Estimates, from a fitted model

Columns: ML-estimated room-temperature thermal conductivity [W m⁻¹ K⁻¹]; ML-estimated bulk modulus [GPa]; ML-estimated volume per atom [Å³]
Fm-3m AgLuSe2: 0.96 59 23.8
Bi2Cs3I6Br3: 0.201 12.3 44.0
IrAsS: 15.5 183 16.06
ZnSm2Ge2: 11.2 82 22.0
CeSbS2O: 0.91 68 21.3
Fe1.92Mg0.08GeO4: 4.00 160 10.76
CsLuSe2: 1.71 40.6 31.0
Cr2SiSe: 4.42 94 15.05
CsRb3NdBr7: 0.446 13.0 40.7
Zr2Tb2Te7: 0.80 41.7 29.8
Sn3SiO8: 26.3 216 11.05
ZnLiKAs2O7: 1.81 46.5 13.73
BiCuSe2: 0.76 49.9 24.3
Ca0.19Ba0.81F2: 2.58 61 18.02
InLi0.02N0.98: 61 129 15.29
NaTlGa6Se6S5: 0.89 33.3 24.8
Sb4Re4Sc: 7.7 145 19.44
Ca0.92Sr0.08F2: 5.6 82 13.74
Cd0.4Ba0.6F2: 1.85 60 16.24
PrSc0.855Zr0.095Sb: 3.86 66 26.9
FePSe: 12.6 130 14.65
BiCdN: 9.4 49.7 21.9
GaP2: 7.5 71 18.94
GdCo0.3Rh2.7B: 10.9 177 14.42
Fm-3m Zn2Ge0.7C0.3: 9.5 82 16.16
Cu3V5H18N3O20: 1.46 39.8 9.34
Cs0.8Rb0.2Ag5Te3: 0.173 32.7 27.6
SnAg2SrS4: 0.63 40.4 23.6
Mg0.36Cd0.64Te: 2.02 39.3 33.2
Cd0.01Zn0.99Te: 9.4 49.9 28.2
Ga2SrGeS6: 1.01 43.6 22.5
Tl2Se4HgGe: 0.360 26.6 27.1